Source of all values: a machine-learned model estimating the named method's output, not calculations or measurements. Some random noise has been added.

The ML-HSE06 result for the complex binding energy for neutral defects (energy cost of separating the pair) of a complex of Ca at the Si position and Fe at the Si position in zinc-blende SiGe (an ordered alloy) is about 0.7 eV.
Within the ML-HSE06 approximation, the complex binding energy (neutral pair from neutral constituents, > 0 is attractive) for a complex of N in an interstitial position and a substitutional In impurity at the Ge site (N(i)–In(Ge)) in zinc-blende Si0.5Ge0.5 (F-43m, ordered alloy structure) takes the value 1.1 eV.
For a vacancy whose nearest neighbours include three Te in diamond-cubic Ge with an interstitial C atom attached, the ML-HSE06 sequential binding energy (energy with which the preformed neutral cluster holds one further neutral interstitial) is 0.8 eV.
Estimated association energy for neutral defects (> 0 is attractive) for the silver–hafnium complex (Ag_{i}–Hf_{i}) in zinc blende SiGe (F-43m, #216, compositionally ordered alloy) (ML-HSE06): 1.0 eV.
The entry for a cluster of two B and two Mg substituted next to a vacancy in diamond cubic Si (No. 227) records the ML-HSE06 vacancy-dopant cluster binding energy (amount by which the neutral cluster lies below all its isolated neutral parts) as 4.2 eV.
Going by ML-HSE06, the stepwise interstitial binding energy for the Pt interstitial bound to the vacancy-dopant cluster C3V in diamond cubic Si (remark: all defects neutral) should be 2.9 eV.
The entry for Si containing an interstitial F atom attached to the vacancy-dopant cluster BV (remark: all defects neutral) records the ML-HSE06 interstitial-to-cluster binding energy as about 3.21 eV.
Checked the ML-HSE06 binding energy of the complex (positive if bound) for neutral pair from neutral constituents for the Br$_\text{Ge}$–Pd$_\text{Ge}$ complex in diamond-cubic Ge (#227) and got about 2.17 eV.
Note on N at an interstitial site attached to a complex of one vacancy and two Ge on adjoining lattice sites in diamond cubic Si (Fd-3m) (remark: all defects neutral): binding energy of the added interstitial with ML-HSE06 is about 4.0 eV.
Note that the ML-HSE06 attachment energy (one extra neutral interstitial joining a neutral cluster, positive if bound) for a vacancy with one Zn on neighbouring lattice sites in diamond cubic Si (Fd-3m) with one vanadium atom in an interstitial position attached is about 2.8 eV.
For the Eb for neutral defects (> 0 is attractive) for a Mn–Bi defect pair (Mnᵢ–Bi_Si) in zinc blende Si₀.₅Ge₀.₅ (chemically ordered alloy), the ML-HSE06 value is 0.07 eV.
In this work, the trap binding energy (last interstitial only, all species neutral, positive if trapped) for the Pd interstitial trapped by a vacant site bordered by two Mg in substitutional positions in diamond-cubic Ge (Fd-3m, no. 227) at the ML-HSE06 level is about 1.82 eV.
Within ML-HSE06, the pair binding energy for neutral pair from neutral constituents (> 0 is attractive) for a defect pair of fluorine at the germanium position and tungsten at the silicon position (F(Ge)–W(Si)) in zinc-blende Si0.5Ge0.5 (F-43m, long-range-ordered alloy) comes to 2.9 eV.
The ML-HSE06 data give the incremental binding energy (separate cluster and interstitial minus the combined complex, all neutral) for the complex formed when interstitial F joins the dopant-decorated vacancy B4V in diamond-cubic Ge (Fd-3m) as 3.5 eV.
The ML-HSE06 number for the pair binding energy for neutral pair from neutral constituents (energy cost of separating the pair) of Al on Si's site next to O on Si's site in diamond cubic Si (Fd-3m) is 1.85 eV.
Result for an interstitial Pt atom attached to a single Sb2V defect in diamond cubic Si (Fd-3m), ML-HSE06 level, neutral-interstitial binding energy: about 3.51 eV.
